At the ML model of a dielectric-dependent hybrid+SOC level, SrSnO3/CaHfO3 on BaTiO3(001) (remark: this method failed a lab check) shows a ΔE_v (SrSnO3 relative to CaHfO3) of -0.33 eV.
According to an ML model of a dielectric-dependent hybrid+SOC, BiGaO3/Sr0.5Pb0.5SnO3 on LSAT(001) (remark: this method failed a lab check) has a ΔE_v (BiGaO3 relative to Sr0.5Pb0.5SnO3) of 0.31 eV.
At the ML model of a dielectric-dependent hybrid+SOC level, the Bi0.5La0.5ScO3/LaGaO3 interface, strained to La0.5Bi0.5Al0.75Sc0.25O3 (001) (remark: this method failed a lab check) shows a ΔE_v (La0.5Bi0.5ScO3 relative to LaGaO3) of 1.14 eV.
At the ML model of a dielectric-dependent hybrid+SOC level, the KNbO3/SrHfO3 interface, strained to PrScO3 (001) (remark: this method failed a lab check) shows a ΔE_v (KNbO3 relative to SrHfO3) of 0.56 eV.
According to an ML model of a dielectric-dependent hybrid+SOC, the β-Ga0.5Al1.5O3/β-Ga0.75Al1.25O3 interface, strained to β-Al0.75In0.5Ga0.75O3 (−201) (remark: this method failed a lab check) has a ΔE_v (β-Al1.5Ga0.5O3 relative to β-Al1.25Ga0.75O3) of -0.08 eV.
At the ML model of a dielectric-dependent hybrid+SOC level, BaTiO3/Ba0.5Ca0.5Sn0.75Ge0.25O3 on SrTiO3(001) (remark: this method failed a lab check) shows a ΔE_v (BaTiO3 relative to Ba0.5Ca0.5Sn0.75Ge0.25O3) of 0.94 eV.
According to an ML model of a dielectric-dependent hybrid+SOC, β-AlGaO3/β-Al0.75Ga1.25O3 on β-Al1.25In0.25Ga0.5O3(010) (remark: this method failed a lab check) has a ΔE_v (β-AlGaO3 relative to β-Al0.75Ga1.25O3) of -0.03 eV.
According to an ML model of a dielectric-dependent hybrid+SOC, the β-Ga1.75In0.25O3/β-In0.5Al0.5GaO3 interface, strained to β-Al0.75In0.25GaO3 (010) (remark: this method failed a lab check) has a ΔE_v (β-In0.25Ga1.75O3 relative to β-Al0.5In0.5GaO3) of -0.24 eV.
According to an ML model of a dielectric-dependent hybrid+SOC, SrHfO3/CaZrO3 on KTa0.75Sb0.25O3(001) (remark: this method failed a lab check) has a ΔE_v (SrHfO3 relative to CaZrO3) of -0.03 eV.
According to an ML model of a dielectric-dependent hybrid+SOC, the La0.5Y0.5Al0.5Sc0.5O3/YLuO3 interface, strained to Ba0.5Pb0.5Hf0.75Sn0.25O3 (001) (remark: this method failed a lab check) has a ΔE_v (La0.5Y0.5Al0.5Sc0.5O3 relative to YLuO3) of -0.30 eV.
According to an ML model of a dielectric-dependent hybrid+SOC, the AgSbO3/Sr0.5Pb0.5Hf0.25Ti0.75O3 interface, strained to BiAl0.75Sc0.25O3 (001) (remark: this method failed a lab check) has a ΔE_v (AgSbO3 relative to Sr0.5Pb0.5Hf0.25Ti0.75O3) of -0.55 eV.
According to an ML model of a dielectric-dependent hybrid+SOC, the LaScO3/KSb0.75Ta0.25O3 interface, strained to KTaO3 (001) (remark: this method failed a lab check) has a ΔE_v (LaScO3 relative to KTa0.25Sb0.75O3) of 0.50 eV.
According to an ML model of a dielectric-dependent hybrid+SOC, the Ca0.5Sr0.5HfO3/PbZrO3 interface, strained to PbHfO3 (001) (remark: this method failed a lab check) has a ΔE_v (Sr0.5Ca0.5HfO3 relative to PbZrO3) of -1.28 eV.
At the ML model of a dielectric-dependent hybrid+SOC level, the CaTiO3/BaSnO3 interface, strained to Ba0.5Pb0.5SnO3 (001) (remark: this method failed a lab check) shows a ΔE_v (CaTiO3 relative to BaSnO3) of 0.74 eV.
According to an ML model of a dielectric-dependent hybrid+SOC, the Pb0.5Sr0.5ZrO3/Bi0.5Y0.5ScO3 interface, strained to BaHf0.75Sn0.25O3 (001) (remark: this method failed a lab check) has a ΔE_v (Sr0.5Pb0.5ZrO3 relative to Y0.5Bi0.5ScO3) of 0.06 eV.
According to an ML model of a dielectric-dependent hybrid+SOC, the β-Al1.25In0.25Ga0.5O3/β-Ga1.75Al0.25O3 interface, strained to β-Al1.25In0.5Ga0.25O3 (−201) (remark: this method failed a lab check) has a ΔE_v (β-Al1.25In0.25Ga0.5O3 relative to β-Al0.25Ga1.75O3) of -0.13 eV.
At the ML model of a dielectric-dependent hybrid+SOC level, AgSbO3/K0.5Ag0.5TaO3 on BiScO3(001) (remark: this method failed a lab check) shows a ΔE_v (AgSbO3 relative to K0.5Ag0.5TaO3) of 0.47 eV.
According to an ML model of a dielectric-dependent hybrid+SOC, Ba0.5Pb0.5HfO3/BaSn0.25Ti0.75O3 on BaSnO3(001) (remark: this method failed a lab check) has a ΔE_v (Ba0.5Pb0.5HfO3 relative to BaSn0.25Ti0.75O3) of 0.35 eV.
At the ML model of a dielectric-dependent hybrid+SOC level, the LaScO3/NaTaO3 interface, strained to AgNbO3 (001) (remark: this method failed a lab check) shows a ΔE_v (LaScO3 relative to NaTaO3) of 0.26 eV.
At the ML model of a dielectric-dependent hybrid+SOC level, the SrTi0.5Hf0.5O3/KNb0.5Ta0.5O3 interface, strained to La0.5Bi0.5In0.5Y0.5O3 (001) (remark: this method failed a lab check) shows a ΔE_v (SrHf0.5Ti0.5O3 relative to KTa0.5Nb0.5O3) of -0.25 eV.
According to an ML model of a dielectric-dependent hybrid+SOC, the β-Ga1.25Al0.75O3/β-Al1.25In0.25Ga0.5O3 interface, strained to β-Ga2O3 (001) (remark: this method failed a lab check) has a ΔE_v (β-Al0.75Ga1.25O3 relative to β-Al1.25In0.25Ga0.5O3) of 0.16 eV.
At the ML model of a dielectric-dependent hybrid+SOC level, La0.5Y0.5Al0.75Sc0.25O3/PbZr0.25Ge0.75O3 on SrTiO3(001) (remark: this method failed a lab check) shows a ΔE_v (La0.5Y0.5Al0.75Sc0.25O3 relative to PbZr0.25Ge0.75O3) of -0.99 eV.
At the ML model of a dielectric-dependent hybrid+SOC level, PbTiO3/BaSnO3 on SrSnO3(001) (remark: this method failed a lab check) shows a ΔE_v (PbTiO3 relative to BaSnO3) of 1.65 eV.
According to an ML model of a dielectric-dependent hybrid+SOC, the Sr0.5Ba0.5TiO3/KTaO3 interface, strained to LaAl0.25Sc0.75O3 (001) (remark: this method failed a lab check) has a ΔE_v (Ba0.5Sr0.5TiO3 relative to KTaO3) of 0.40 eV.
At the ML model of a dielectric-dependent hybrid+SOC level, the BaTi0.25Zr0.75O3/LaLuO3 interface, strained to LaGaO3 (001) (remark: this method failed a lab check) shows a ΔE_v (BaZr0.75Ti0.25O3 relative to LaLuO3) of -0.73 eV.
At the ML model of a dielectric-dependent hybrid+SOC level, the BaGeO3/KTaO3 interface, strained to NdGaO3 (001) (remark: this method failed a lab check) shows a ΔE_v (BaGeO3 relative to KTaO3) of 0.49 eV.
At the ML model of a dielectric-dependent hybrid+SOC level, the KNbO3/KNb0.75Ta0.25O3 interface, strained to BaTiO3 (001) (remark: this method failed a lab check) shows a ΔE_v (KNbO3 relative to KTa0.25Nb0.75O3) of 0.05 eV.
According to an ML model of a dielectric-dependent hybrid+SOC, the KNbO3/AgNbO3 interface, strained to Ba0.5Pb0.5Hf0.75Sn0.25O3 (001) (remark: this method failed a lab check) has a ΔE_v (KNbO3 relative to AgNbO3) of -0.34 eV.
At the ML model of a dielectric-dependent hybrid+SOC level, the β-In0.25Al0.75GaO3/β-Al1.5In0.25Ga0.25O3 interface, strained to β-Ga2O3 (001) (remark: this method failed a lab check) shows a ΔE_v (β-Al0.75In0.25GaO3 relative to β-Al1.5In0.25Ga0.25O3) of 0.27 eV.
At the ML model of a dielectric-dependent hybrid+SOC level, the Na0.5K0.5NbO3/SrTiO3 interface, strained to Sr0.5Pb0.5TiO3 (001) (remark: this method failed a lab check) shows a ΔE_v (K0.5Na0.5NbO3 relative to SrTiO3) of -0.26 eV.
According to an ML model of a dielectric-dependent hybrid+SOC, the NaSb0.75Ta0.25O3/PbTiO3 interface, strained to Ba0.5Ca0.5HfO3 (001) (remark: this method failed a lab check) has a ΔE_v (NaTa0.25Sb0.75O3 relative to PbTiO3) of -1.43 eV.
At the ML model of a dielectric-dependent hybrid+SOC level, the YInO3/PbHfO3 interface, strained to LaAl0.5Y0.5O3 (001) (remark: this method failed a lab check) shows a ΔE_v (YInO3 relative to PbHfO3) of -0.58 eV.